Surrogate-model predictions

ML-estimated r²SCAN+rVV10 predicts that cubic Cu(100)/orthorhombic BaCu2S2(100) (remark: this method failed a lab check: work of separation) has an interface separation energy of 2.18 J/m2.
ML-estimated r²SCAN+rVV10 gives Cmcm CaTi2O4(001) on Fm-3m Cu(110) an interface separation energy of 1.64 J/m2.
ML-estimated r²SCAN+rVV10 predicts that cubic Fe(100)/cubic TiNiSn(100) (remark: this method failed a lab check: work of separation) has an interface separation energy of 3.15 J/m2.
ML-estimated r²SCAN+rVV10 gives Cmcm ZrSi2(010) on Im-3m Ta(110) an interface separation energy of 4.96 J/m2.
ML-estimated r²SCAN+rVV10 predicts that P63/mmc ZrNi3(0001) on C2/m MnPS3(001) (remark: this method failed a lab check: work of separation) has an interface separation energy of 1.52 J/m2.
ML-estimated r²SCAN+rVV10 predicts that cubic BeS(111)B/trigonal Pd3P2S8(0001) has an interface separation energy of 0.81 J/m2.
ML-estimated r²SCAN+rVV10 predicts that Pd(111) on Ta2O5(110) (B-type pentoxide structure) (remark: this method failed a lab check: a work of adhesion's change between two substrates) has a work of interfacial separation per unit area of 1.26 J/m2.
ML-estimated r²SCAN+rVV10 predicts that I4/mcm Hf2Si(101) on Pnma ZrGe(010) has an interface separation energy of 3.04 J/m2.
ML-estimated r²SCAN+rVV10 gives Pm-3m SrTiO3(110) on Fm-3m K2SiF6(110) an interface separation energy of 0.52 J/m2.
ML-estimated r²SCAN+rVV10 predicts that TiSi2(010) [Fddd]/tetragonal Ta2Se(001) has an interface separation energy of 0.59 J/m2.
ML-estimated r²SCAN+rVV10 gives tetragonal Hf2Si(001)/cubic LuPd(110) an interface separation energy of 3 J/m2.
ML-estimated r²SCAN+rVV10 predicts that rhombohedral Ni3Se2(10-11)/orthorhombic BaZnF4(010) (remark: this method failed a lab check: work of separation) has an interface separation energy of 0.4 J/m2.
ML-estimated r²SCAN+rVV10 predicts that orthorhombic Y3Ge4(001)/tetragonal Ba2Nb5O9(001) has an interface separation energy of 1.46 J/m2.
ML-estimated r²SCAN+rVV10 gives tetragonal CuAl2(110)/cubic BaF2(111) (remark: this method failed a lab check: work of separation) an interface separation energy of 0.61 J/m2.
ML-estimated r²SCAN+rVV10 gives Pmmn RuB2(100) on Pbcn Mo2C(010) an interface separation energy of 4.5 J/m2.
ML-estimated r²SCAN+rVV10 predicts that monoclinic Bi2Ti4O11(201)/rhombohedral YOF(0001) has an interface separation energy of 0.68 J/m2.
ML-estimated r²SCAN+rVV10 predicts that rhombohedral SrNiF6(11-20)/cubic ScPdSb(100) has an interface separation energy of 2.53 J/m2.
ML-estimated r²SCAN+rVV10 gives Fd-3m LaNi2(110) on P2/c ScTaO4(010) (remark: this method failed a lab check: work of separation) an interface separation energy of 1.26 J/m2.
ML-estimated r²SCAN+rVV10 gives tetragonal TiAl3(001)/cubic TmTl(111) an interface separation energy of 2.27 J/m2.
ML-estimated r²SCAN+rVV10 predicts that cubic CoSi(100)/tetragonal KAlF4(001) (remark: this method failed a lab check: work of separation) has an interface separation energy of 0.19 J/m2.
ML-estimated r²SCAN+rVV10 predicts that CuZn(110)/Nb2C(01−12) (remark: this method has passed no lab check, and failed one on pairs that react) has a work of interfacial separation per unit area of 3.08 J/m2.
ML-estimated r²SCAN+rVV10 gives W(100) [Im-3m]/tetragonal Ti5Se4(100) an interface separation energy of 2.81 J/m2.
ML-estimated r²SCAN+rVV10 predicts that orthorhombic ZnO2H2(010)/rhombohedral TeO3(0001) has an interface separation energy of 1.74 J/m2.
ML-estimated r²SCAN+rVV10 gives cubic NdCd(110)/tetragonal LiOH(001) (remark: this method failed a lab check: work of separation) an interface separation energy of 0.61 J/m2.